Estimated by a model fitted to DFT

HfSiO4 [I41/amd], Cu at a site normally held by Hf and Ga on the Hf sublattice side by side
functional: estimated HSE06
remark: shallow levels aren't counted
transition level for +1/0 relative to the VBM: 0.31 eV

cubic BAs [F-43m], Ga_B-Mg_B pair
functional: ML-HSE06
remark: shallow levels aren't counted
0/-1 thermodynamic level (from VBM): 0.13 eV

HfZrO4 [Pc], 1NN complex of In on the Zr sublattice with Y on the Hf sublattice, an ordered alloy
functional: ML-estimated HSE06
remark: shallow levels aren't counted
E(+1/0) − E_VBM: 0.51 eV

monoclinic HfO2 [P21/c], complex of a Be_Hf substitution and substitutional lanthanum on the hafnium sublattice
functional: surrogate HSE06
remark: shallow levels aren't counted
0/-1 ionization level above the VBM: 1.05 eV

wurtzite GaN [P63mc], N vacancy as a nearest neighbour of substitutional Mg on the Ga site
functional: estimated HSE06
remark: shallow levels aren't counted
ε(+2/0) − E_V: 0.77 eV

diamond cubic silicon, interstitial vanadium next to interstitial Cr
functional: ML-hybrid DFT (HSE06)
remark: shallow levels aren't counted
transition level above valence band (+1/0): 1.06 eV

bulk hexagonal BN, nearest-neighbor pair of an extra, interstitial O atom and Ga substituting for B
functional: ML-predicted HSE06
remark: shallow levels aren't counted
ε(0/-2) − E_V: 3.01 eV

wurtzite AlN, Y replacing an Al atom beside W at an Al site
functional: ML-HSE06
remark: shallow levels aren't counted
E(+1/0) − E_VBM: 3.86 eV

4H-SiC, magnesium replacing a carbon atom paired with an antimony atom occupying a carbon site
functional: ML-predicted HSE06
remark: shallow levels aren't counted
transition level above valence band (+3/+2): 0.26 eV

α-Al2O3, substitutional Mn on the Al site paired with substitutional La on the Al site at nearest-neighbour distance
functional: ML-estimated HSE06
remark: shallow levels aren't counted
location of ε(+3/+2) above the valence band edge: 0.13 eV

rutile GeO2, Hf occupying one Ge site adjacent to Se substituting for O
functional: estimated HSE06
remark: shallow levels aren't counted
location of ε(+5/+4) above the valence band edge: 0.01 eV

monoclinic ZrO2 [P21/c], B at a site normally held by Zr and the Ga_Zr substitutional defect side by side
functional: ML-estimated HSE06
remark: shallow levels aren't counted
-2/-4 thermodynamic level (from VBM): 5.2 eV